{"formula": "TbNbRe2", "sg": "P4/mmm, no. 123", "case": "(001) surface plane", "xc": "ML-RPBE", "H adsorption energy (RPBE) [eV]": -0.69}
{"formula": "YIn2O2", "sg": "R-3m, no. 166", "case": "(01-18) surface plane", "xc": "ML-RPBE", "O adsorption energy (RPBE) [eV]": 0.08}
{"formula": "PdBiAs", "sg": "P2_13, no. 198", "case": "(210) surface plane", "xc": "ML-RPBE", "H adsorption energy (RPBE) [eV]": 0.19}
{"formula": "NbCuAs", "sg": "Pnma, no. 62", "case": "(210) surface plane", "xc": "an ML model of the study of adsorption in HSE06 (starting from r2SCAN's structures)", "E_ads of CO (HSE06) [eV]": -1.45}
{"formula": "Sc2ZnIn", "sg": "Fm-3m, no. 225", "case": "(100) surface plane", "xc": "ML-RPBE", "energy of adsorption of CO (GGA-RPBE) [eV]": -2.18}
{"formula": "ThB4", "sg": "Pnma", "case": "(101) surface", "xc": "ML-r2SCAN", "H adsorption energy (r2SCAN) [eV]": -0.92}
{"formula": "Cs3GeTe3", "sg": "C2/c", "case": "(010) surface", "xc": "an ML model of the study of adsorption in HSE06 (starting from r2SCAN's structures)", "HSE06 adsorption energy of H [eV]": 0.91}
{"formula": "Mn2CrPd13Au2", "sg": "R-3m, no. 166", "case": "(01-12) surface plane", "xc": "an ML model of the study of adsorption in HSE06 (starting from r2SCAN's structures)", "HSE06 adsorption energy of S [eV]": -1.81}
{"formula": "vanadium monophosphide (VP)", "sg": "P6_3/mmc, no. 194", "case": "(10-10) surface plane", "xc": "ML-RPBE", "energy of adsorption of OOH (GGA-RPBE) [eV]": 2.91}
{"formula": "PrRuAs", "sg": "P2_13, no. 198", "case": "(201) surface plane", "xc": "ML-r2SCAN", "H adsorption energy (r2SCAN) [eV]": -0.90}
{"formula": "NiPt5Zn6", "sg": "P2/m, no. 10", "case": "(101) surface plane", "xc": "ML-RPBE", "energy of adsorption of OH (GGA-RPBE) [eV]": 0.18}
{"formula": "indium(II) selenide (InSe)", "sg": "R3m, no. 160", "case": "(0001) surface plane", "xc": "an ML model of the study of adsorption in HSE06+D4 (starting from r2SCAN+rVV10's structures)", "HSE06-D4 Ead of C [eV]": 4.80}
{"formula": "Y2Co2B2CN", "sg": "P4mm", "case": "(001) surface", "xc": "ML-RPBE", "N adsorption energy (RPBE) [eV]": -0.10}
{"formula": "Hf15Fe7Cu7PtAu", "sg": "P-1, no. 2", "case": "(010) surface plane", "xc": "an ML model of the study of adsorption in HSE06+D4 (starting from r2SCAN's structures)", "HSE06-D4 Ead of H [eV]": -1.14}
{"formula": "Sr2Pt2Zn", "sg": "C2/c, no. 15", "case": "(10-1) surface plane", "xc": "an ML model of the study of adsorption in HSE06 (starting from r2SCAN's structures)", "HSE06 adsorption energy of S [eV]": -2.21}
{"formula": "Ni5Mg2Si", "sg": "Cmmm, no. 65", "case": "(131) surface plane", "xc": "an ML model of the study of adsorption in HSE06+D4 (starting from r2SCAN's structures)", "HSE06-D4 Ead of S [eV]": -2.63}
{"formula": "BaSrZnIn", "sg": "F-43m, no. 216", "case": "(100) surface plane", "xc": "ML-r2SCAN", "H2O adsorption energy (r2SCAN) [eV]": -0.66}
{"formula": "ordered Ba0.5Sr0.5In2", "sg": "Imm2, no. 44", "case": "(130) surface plane", "xc": "ML-RPBE", "energy of adsorption of CO (GGA-RPBE) [eV]": -0.44}
{"formula": "Zr7Te12", "sg": "P3m1, no. 156", "case": "(0001) surface plane", "xc": "ML-r2SCAN", "S adsorption energy (r2SCAN) [eV]": 0.10}
{"formula": "Sr10La5Ga6", "sg": "Ibam, no. 72", "case": "(321) surface plane", "xc": "an ML model of the study of adsorption in HSE06 (starting from r2SCAN+rVV10's structures)", "HSE06 adsorption energy of S [eV]": -3.59}
{"formula": "Ca4PuS5", "sg": "I4/mmm, no. 139", "case": "(112) surface plane", "xc": "ML-RPBE", "O adsorption energy (RPBE) [eV]": -0.37}
{"formula": "NbRu2Cu", "sg": "P4/mmm, no. 123", "case": "(111) surface plane", "xc": "ML-r2SCAN", "H adsorption energy (r2SCAN) [eV]": -0.96}
{"formula": "ruthenium monoboride (RuB)", "sg": "Cmcm, no. 63", "case": "(131) surface plane", "xc": "an ML model of the study of adsorption in HSE06 (starting from r2SCAN's structures)", "HSE06 adsorption energy of H [eV]": -0.52}
{"formula": "ZnBeTe2", "sg": "I-42d, no. 122", "case": "(101) surface plane", "xc": "ML-r2SCAN", "H adsorption energy (r2SCAN) [eV]": 1.13}
{"formula": "Ba3Pd2Ag", "sg": "R-3c, no. 167", "case": "(11-20) surface plane", "xc": "ML-RPBE", "energy of adsorption of OH (GGA-RPBE) [eV]": -1.66}
{"formula": "NbFeO4", "sg": "Pnnm", "case": "(110) surface", "xc": "ML-RPBE", "energy of adsorption of OOH (GGA-RPBE) [eV]": 4.44}
{"formula": "Zn3Sn3P4", "sg": "I-4m2, no. 119", "case": "(110) surface plane", "xc": "ML-r2SCAN", "NH3 adsorption energy (r2SCAN) [eV]": -0.95}
{"formula": "NiIr", "sg": "I4_1/amd, no. 141", "case": "(112) surface plane", "xc": "ML-r2SCAN", "O adsorption energy (r2SCAN) [eV]": 0.20}
{"formula": "Mo2MnSnN", "sg": "P4/mmm, no. 123", "case": "(111) surface plane", "xc": "an ML model of the study of adsorption in HSE06 (starting from r2SCAN's structures)", "E_ads of CO (HSE06) [eV]": -1.94}
{"formula": "Fe2Os3Ga", "sg": "P-3m1, no. 164", "case": "(10-14) surface plane", "xc": "ML-r2SCAN", "H adsorption energy (r2SCAN) [eV]": -0.85}
{"formula": "Ba2Zn4Ga", "sg": "P2_1/m, no. 11", "case": "(10-1) surface plane", "xc": "ML-RPBE", "energy of adsorption of OOH (GGA-RPBE) [eV]": 1.91}
{"formula": "IrCuAl", "sg": "Fdd2, no. 43", "case": "(010) surface plane", "xc": "ML-RPBE", "C adsorption energy (RPBE) [eV]": 2.55}